# Output of a DFT surrogate for known or invented materials

[an ML model of a dielectric-dependent hybrid + SOC] β-Ga₁.₇₅In₀.₂₅O₃/β-AlGa₀.₅In₀.₅O₃, pseudomorphic on β-Al₀.₂₅Ga₁.₇₅O₃(001) (remark: this method failed a lab check): VBM of the first layer relative to the second layer = 0.0 eV
[an ML model of a dielectric-dependent hybrid + SOC] β-In₀.₂₅Al₀.₇₅GaO₃/β-Ga₀.₇₅Al₁.₂₅O₃, pseudomorphic on β-Al₀.₅In₀.₂₅Ga₁.₂₅O₃(010) (remark: this method failed a lab check): VBM of the first layer relative to the second layer = 0.1 eV
[an ML model of a dielectric-dependent hybrid + SOC] β-Ga₀.₇₅Al₁.₂₅O₃/β-Ga₁.₅Al₀.₅O₃, pseudomorphic on β-Al₀.₇₅Ga₁.₂₅O₃(−201) (remark: this method failed a lab check): VBM of the first layer relative to the second layer = -0.3 eV
[an ML model of a dielectric-dependent hybrid + SOC] PbSnO₃/Ca₀.₅Ba₀.₅TiO₃, pseudomorphic on K₀.₅Na₀.₅NbO₃(001) (remark: this method failed a lab check): VBM of the first layer relative to the second layer = 0.3 eV
[an ML model of a dielectric-dependent hybrid + SOC] K0.5Ag0.5Ta0.5Nb0.5O3/Ba0.5Sr0.5Sn0.75Ge0.25O3 on LSAT(001) (remark: this method failed a lab check): VBM of the first layer relative to the second layer = 0.9 eV
[an ML model of a dielectric-dependent hybrid + SOC] LaYO₃/Ca₀.₅Ba₀.₅HfO₃, pseudomorphic on SrTiO₃(001) (remark: this method failed a lab check): VBM of the first layer relative to the second layer = 0.5 eV
[an ML model of a dielectric-dependent hybrid + SOC] Pb₀.₅Ba₀.₅TiO₃/LaLu₀.₂₅Sc₀.₇₅O₃, pseudomorphic on PrScO₃(001) (remark: this method failed a lab check): VBM of the first layer relative to the second layer = 0.5 eV
[an ML model of a dielectric-dependent hybrid + SOC] Sr₀.₅Pb₀.₅Hf₀.₂₅Sn₀.₇₅O₃/LaLu₀.₅Al₀.₅O₃, pseudomorphic on KNbO₃(001) (remark: this method failed a lab check): VBM of the first layer relative to the second layer = 0.3 eV
[an ML model of a dielectric-dependent hybrid + SOC] SrSnO3/SrHf0.25Ti0.75O3 on Ba0.5Sr0.5ZrO3(001) (remark: this method failed a lab check): VBM of the first layer relative to the second layer = -0.8 eV
[an ML model of a dielectric-dependent hybrid + SOC] PbTi₀.₅Zr₀.₅O₃/SrZrO₃, pseudomorphic on YLuO₃(001) (remark: this method failed a lab check): VBM of the first layer relative to the second layer = 1.3 eV
[an ML model of a dielectric-dependent hybrid + SOC] K0.5Ag0.5NbO3/Ba0.5Ca0.5Zr0.25Hf0.75O3 on SrSnO3(001) (remark: this method failed a lab check): VBM of the first layer relative to the second layer = 0.8 eV
[an ML model of a dielectric-dependent hybrid + SOC] AgTaO₃/SrHf₀.₇₅Zr₀.₂₅O₃, pseudomorphic on NdScO₃(001) (remark: this method failed a lab check): VBM of the first layer relative to the second layer = 1.1 eV
[an ML model of a dielectric-dependent hybrid + SOC] PbSnO₃/BaGe₀.₅Sn₀.₅O₃, pseudomorphic on Ba₀.₅Pb₀.₅HfO₃(001) (remark: this method failed a lab check): VBM of the first layer relative to the second layer = 0.5 eV
[an ML model of a dielectric-dependent hybrid + SOC] PbHfO₃/KNb₀.₇₅Ta₀.₂₅O₃, pseudomorphic on NdScO₃(001) (remark: this method failed a lab check): VBM of the first layer relative to the second layer = 0.8 eV
[an ML model of a dielectric-dependent hybrid + SOC] SrZrO3/PbHf0.5Ti0.5O3 on LaScO3(001) (remark: this method failed a lab check): VBM of the first layer relative to the second layer = -1.4 eV
[an ML model of a dielectric-dependent hybrid + SOC] β-Al₁.₂₅In₀.₂₅Ga₀.₅O₃/β-AlGa₀.₅In₀.₅O₃, pseudomorphic on β-Ga₂O₃(001) (remark: this method failed a lab check): VBM of the first layer relative to the second layer = -0.3 eV
[an ML model of a dielectric-dependent hybrid + SOC] β-In₀.₅Al₁.₅O₃/β-AlGa₀.₇₅In₀.₂₅O₃, pseudomorphic on β-Ga₂O₃(001) (remark: this method failed a lab check): VBM of the first layer relative to the second layer = -0.1 eV
[an ML model of a dielectric-dependent hybrid + SOC] β-Ga₁.₂₅Al₀.₇₅O₃/β-Ga₁.₇₅In₀.₂₅O₃, pseudomorphic on β-Al₀.₅In₀.₂₅Ga₁.₂₅O₃(001) (remark: this method failed a lab check): VBM of the first layer relative to the second layer = 0.0 eV
[an ML model of a dielectric-dependent hybrid + SOC] NaNbO₃/YInO₃, pseudomorphic on CaTiO₃(001) (remark: this method failed a lab check): VBM of the first layer relative to the second layer = -0.5 eV
[an ML model of a dielectric-dependent hybrid + SOC] β-AlGaO₃/β-Al₀.₇₅In₀.₅Ga₀.₇₅O₃, pseudomorphic on β-Al₀.₅In₀.₂₅Ga₁.₂₅O₃(010) (remark: this method failed a lab check): VBM of the first layer relative to the second layer = 0.0 eV
[an ML model of a dielectric-dependent hybrid + SOC] BaTi₀.₂₅Zr₀.₇₅O₃/Pb₀.₅Ca₀.₅SnO₃, pseudomorphic on KTa₀.₇₅Nb₀.₂₅O₃(001) (remark: this method failed a lab check): VBM of the first layer relative to the second layer = -1.0 eV
[an ML model of a dielectric-dependent hybrid + SOC] β-Al₀.₅In₀.₂₅Ga₁.₂₅O₃/β-AlGa₀.₅In₀.₅O₃, pseudomorphic on β-Al₁.₅In₀.₂₅Ga₀.₂₅O₃(001) (remark: this method failed a lab check): VBM of the first layer relative to the second layer = 0.0 eV
[an ML model of a dielectric-dependent hybrid + SOC] β-Al₁.₅In₀.₂₅Ga₀.₂₅O₃/β-Ga₁.₂₅Al₀.₇₅O₃, pseudomorphic on β-Al₁.₂₅In₀.₅Ga₀.₂₅O₃(001) (remark: this method failed a lab check): VBM of the first layer relative to the second layer = -0.3 eV
[an ML model of a dielectric-dependent hybrid + SOC] β-Ga₁.₂₅Al₀.₇₅O₃/β-AlGaO₃, pseudomorphic on β-Al₀.₅Ga₁.₅O₃(−201) (remark: this method failed a lab check): VBM of the first layer relative to the second layer = 0.1 eV
[an ML model of a dielectric-dependent hybrid + SOC] β-Al₁.₂₅In₀.₅Ga₀.₂₅O₃/β-Ga₀.₇₅Al₁.₂₅O₃, pseudomorphic on β-Al₀.₅In₀.₅GaO₃(010) (remark: this method failed a lab check): VBM of the first layer relative to the second layer = -0.1 eV
[an ML model of a dielectric-dependent hybrid + SOC] SrZr0.75Sn0.25O3/PbSnO3 on SrZr0.75Sn0.25O3(001) (remark: this method failed a lab check): VBM of the first layer relative to the second layer = -1.1 eV
[an ML model of a dielectric-dependent hybrid + SOC] β-Ga₀.₇₅Al₁.₂₅O₃/β-Ga₁.₇₅In₀.₂₅O₃, pseudomorphic on β-Ga₂O₃(−201) (remark: this method failed a lab check): VBM of the first layer relative to the second layer = -0.4 eV
[an ML model of a dielectric-dependent hybrid + SOC] PbTiO3/AgNb0.75Sb0.25O3 on SrHf0.25Ge0.75O3(001) (remark: this method failed a lab check): VBM of the first layer relative to the second layer = 0.6 eV
[an ML model of a dielectric-dependent hybrid + SOC] LaIn₀.₇₅Ga₀.₂₅O₃/AgSbO₃, pseudomorphic on SrTiO₃(001) (remark: this method failed a lab check): VBM of the first layer relative to the second layer = -0.4 eV
[an ML model of a dielectric-dependent hybrid + SOC] β-Ga₂O₃/β-Ga₀.₇₅Al₁.₂₅O₃, pseudomorphic on β-Al₀.₂₅In₀.₅Ga₁.₂₅O₃(010) (remark: this method failed a lab check): VBM of the first layer relative to the second layer = 0.1 eV
[an ML model of a dielectric-dependent hybrid + SOC] BaTiO₃/Pb₀.₅Ba₀.₅TiO₃, pseudomorphic on PrScO₃(001) (remark: this method failed a lab check): VBM of the first layer relative to the second layer = -0.5 eV
[an ML model of a dielectric-dependent hybrid + SOC] β-In₀.₂₅Al₀.₇₅GaO₃/β-Al₁.₂₅In₀.₅Ga₀.₂₅O₃, pseudomorphic on β-Al₁.₂₅Ga₀.₇₅O₃(010) (remark: this method failed a lab check): VBM of the first layer relative to the second layer = 0.1 eV